# Learned estimates of DFT results for possibly hypothetical materials

We ran ML-r2SCAN meta-GGA on tetragonal Ag2Al in I4/mmm, #139 and found that its reflectance (λ = 650 nm) is 64.6 %.
We ran ML-r2SCAN meta-GGA on La2Mg4RePt in Amm2 and found that its reflectance (λ = 650 nm) is 56.9 %.
We ran ML-r2SCAN meta-GGA on cubic HfNi3Se4 in P-43m, #215 and found that its reflectance (λ = 650 nm) is 24.8 %.
When rhombohedral Y2RhN in R-3m, #166 is calculated with ML-r2SCAN meta-GGA, the reflectance (λ = 650 nm) is 50.9 %.
When Hf2TiOs9 in P4/mmm is calculated with ML-r2SCAN meta-GGA, the reflectance (λ = 650 nm) is 59.7 %.
When Zr3Cr9S8 in I4/mmm is calculated with ML-r²SCAN+rVV10, the reflectance (λ = 650 nm) is 46.8 %.
We ran ML-r²SCAN+rVV10 on tetragonal Nb5Pb2Te2 in I4/mmm, #139 and found that its reflectance (λ = 650 nm) is 51.8 %.
When ScMgAgAl in F-43m is calculated with ML-r2SCAN meta-GGA, the reflectance (λ = 650 nm) is 51.1 %.
We ran ML-r2SCAN meta-GGA on monoclinic ordered Nb2Al1.5Ga1.5Cr2Ge2 in C2/m, #12 and found that its reflectance (λ = 650 nm) is 52.4 %.
When trigonal CaAlGe2 in P-3m1, #164 is calculated with ML-r2SCAN meta-GGA, the reflectance (λ = 650 nm) is 43.7 %.
When orthorhombic Sr4La3Al4Sn2Au in Amm2, #38 is calculated with ML-r2SCAN meta-GGA, the reflectance (λ = 650 nm) is 50.8 %.
We ran ML-r2SCAN meta-GGA on monoclinic NiRhZn4 in C2/m, #12 and found that its reflectance (λ = 650 nm) is 58.5 %.
We ran ML-r²SCAN+rVV10 on orthorhombic In3Sb2Te in Immm, #71 and found that its reflectance (λ = 650 nm) is 54.9 %.
When Ti2VW6 in C2/m is calculated with ML-r2SCAN meta-GGA, the reflectance (λ = 650 nm) is 58.3 %.
We ran ML-r2SCAN meta-GGA on tetragonal MgPd4Ag3 in I4/mmm, #139 and found that its reflectance (λ = 650 nm) is 60.0 %.
When Tm2ReB6 in Pbam is calculated with ML-r2SCAN meta-GGA, the reflectance (λ = 650 nm) is 40.2 %.
We ran ML-r2SCAN meta-GGA on triclinic Dy7Ga3C2 in P1, #1 and found that its reflectance (λ = 650 nm) is 50.3 %.
When cubic CoRuAgAl in F-43m, #216 is calculated with ML-r2SCAN meta-GGA, the reflectance (λ = 650 nm) is 60.7 %.
We ran ML-r2SCAN meta-GGA on Sc3Ir4Ge2Si2 in Immm and found that its reflectance (λ = 650 nm) is 45.8 %.
We ran ML-r2SCAN meta-GGA on cubic NbWMoAl in F-43m, #216 and found that its reflectance (λ = 650 nm) is 56.3 %.
We ran ML-r2SCAN meta-GGA on Sr4CaSi2 in C2/c and found that its reflectance (λ = 650 nm) is 43.1 %.
When LuAu3 in Pmmn is calculated with ML-r2SCAN meta-GGA, the reflectance (λ = 650 nm) is 66.6 %.
We ran ML-r2SCAN meta-GGA on tetragonal Mn2Co4Pt2C in I4/mmm, #139 and found that its reflectance (λ = 650 nm) is 58.2 %.
We ran ML-r2SCAN meta-GGA on orthorhombic Al8ZnIr2 in Immm, #71 and found that its reflectance (λ = 650 nm) is 55.1 %.
When tetragonal Ti2MoRh in P4/mmm, #123 is calculated with ML-r2SCAN meta-GGA, the reflectance (λ = 650 nm) is 61.9 %.
When PrTl2 in C2/c is calculated with ML-r2SCAN meta-GGA, the reflectance (λ = 650 nm) is 59.4 %.
We ran ML-r2SCAN meta-GGA on tetragonal Sc3Cu2Zn in P4/mmm, #123 and found that its reflectance (λ = 650 nm) is 47.2 %.
We ran ML-r2SCAN meta-GGA on hexagonal Pd8Sn2P in P63/mmc, #194 and found that its reflectance (λ = 650 nm) is 59.1 %.
We ran ML-r2SCAN meta-GGA on Cr5Ga2Rh3F5 in P4/mbm and found that its reflectance (λ = 650 nm) is 43.5 %.
When tetragonal FePd2Zn5 in I4/mmm, #139 is calculated with ML-r2SCAN meta-GGA, the reflectance (λ = 650 nm) is 61.8 %.
We ran ML-r2SCAN meta-GGA on monoclinic GaTe2Pd11Ru6 in C2, #5 and found that its reflectance (λ = 650 nm) is 68.1 %.
We ran ML-r2SCAN meta-GGA on rhombohedral BaMgPd2 in R-3m, #166 and found that its reflectance (λ = 650 nm) is 47.9 %.